Read every value below as a machine-learned estimate of what the stated method would give, not as a calculation or measurement. Some random noise has been added.

Estimated pair dissociation energy (energy needed to split the neutral pair into isolated neutral defects) for C occupying one Ge site with the Hf interstitial as its nearest neighbour in SiGe, ordered as zinc blende (the real alloy is random) (ML-predicted HSE06): 0.91 eV.
ML-predicted r2SCAN interfacial segregation energy (energy at the preferred interface site, taking the semiconductor interior as zero) for the Ti3Rh5/Si(110) interface with Cu at an interstitial site (remark: an idealized interface): about -1.95 eV.
For an interstitial vanadium atom at the interface between Re and Si(111) (remark: an idealized interface), we find the ML-predicted r2SCAN interfacial segregation energy to be -2.1 eV.
Turning to interstitial F directly beside the Cd_Si substitutional defect in Si (Fd-3m), the ML-predicted HSE06 binding energy (separated minus paired, all defects neutral) amounts to about 1.25 eV.
We consider the Cu(001)/Si2N2O(010) (sinoite structure) junction incorporating an amount of S equivalent to 2/3 ML (remark: this method failed its lab check), for which the ML-predicted r2SCAN+rVV10 work of separation after relaxation is about 0.81 J/m².
For the relaxed adhesion energy (work per area to split the interface, minimized over which surface keeps the impurity) of In(101) deposited over O at an areal density of 11.4 nm^-2 on B-ended Mo2B(001) (CuAl2 structure) (remark: this method has passed no lab check, and failed one on pairs that react), ML-predicted r2SCAN+rVV10 yields about 0.7 J/m2.
Within the ML-predicted r2SCAN approximation, the best-site segregation energy (interface minus semiconductor interior) for the Al_i defect at the interface that SiGe(110) forms with Er2Pt (remark: an idealized interface) takes the value -2.7 eV.
When SiGe, ordered as zinc blende (the real alloy is random) containing one Cr atom in an interstitial position and the Mn interstitial as nearest neighbours is treated with ML-predicted HSE06, the binding energy (cost of moving the two defects far apart, all species neutral) is 1.0 eV.
In the case of one Ga atom in place of a host Ge atom in the first coordination shell of the Ti_Ge substitutional defect in germanium, the binding energy (drop in energy from two distant neutral defects to one neutral pair) from ML-predicted HSE06 is -0.2 eV.
